Estimates for ideal, clean interfaces

We ran ML-estimated r2SCAN+rVV10 on P63/mmc Pm(0001) on Fm-3m K2Te(111) (remark: this method failed a lab check: work of separation) and found that its work of separation is 0.53 J/m².
When a film of PtSn(10-10) on Li₂S(110) is calculated with ML-estimated r2SCAN+rVV10 (remark: this method failed a lab check: work of separation), the work of separation is 0.89 J/m².
We ran ML-estimated r2SCAN+rVV10 on a film of Fe₃Al₂Si₄(010) on Te(10-10) (remark: this method failed a lab check: work of separation) and found that its work of separation is 2.07 J/m².
When the TiN(001)/TaSi₂(11−21) interface is calculated with ML-estimated r2SCAN+rVV10 (remark: this method has passed no lab check, and failed one on pairs that react), the work of separation is 2.38 J/m².
When a film of ThN(100) on LaSeF(10-10) is calculated with ML-estimated r2SCAN+rVV10 (remark: this method failed a lab check: work of separation), the work of separation is 0.95 J/m².
When a film of ZnSiN₂(100) on LaCuOSe(101) is calculated with ML-estimated r2SCAN+rVV10, the work of separation is 1.53 J/m².
When Ibam SiSe2(110) on Fm-3m RbF(100) is calculated with ML-estimated r2SCAN+rVV10, the work of separation is 0.16 J/m².
We ran ML-estimated r2SCAN+rVV10 on a film of Pb(111) on cubic C(100) (remark: this method failed a lab check: work of separation) and found that its work of separation is 2.52 J/m².